Machine-learning estimates, not calculations

ML-predicted r2SCAN+rVV10 run on P6/mmm TaB2(10-11) on P2/c InNbO4(110) (remark: this method failed a lab check: work of separation) finished: work of separation = 1.45 J/m²